README: all listed values are machine-learned estimates of what the stated method would give and should not be cited as calculations or measurements. Some random noise has been added.

Within the ML-estimated DFT (r2SCAN) approximation, the segregation energy per dopant atom for the Ti (hcp)/SiGe(100) interface with the beryllium-on-Si substitution (remark: an idealized interface) takes the value -1.6 eV.
The ML-estimated DFT (r2SCAN) result for the energy of segregation (dopant at the optimal interface site minus dopant in the semiconductor) of the Si_Ge substitutional defect at the boundary between Ge(110) and a film of ScSi (CrB type) (remark: an idealized interface) is 0.1 eV.
Q: What is the ML-estimated DFT (r2SCAN) segregation energy per dopant atom for substitutional gallium on the Si site at the boundary between Si(111) and a film of Hf5Ge3 (Mn5Si3 type) (remark: an idealized interface)? A: -0.60 eV.
The ML-estimated DFT (r2SCAN) best-site segregation energy (interface minus semiconductor interior) for a single boron atom replacing Si at the interface that Si(110) forms with PtTe2 (remark: an idealized interface) is about -0.4 eV.
Q: What is the ML-estimated DFT (r2SCAN) segregation energy (energy change on moving the dopant from inside the semiconductor to its most stable interface site) for the F_i defect in the interfacial region of AlO1.29N0.14/Si(100) (remark: an idealized interface; a learned potential made the glass)? A: -1.86 eV.
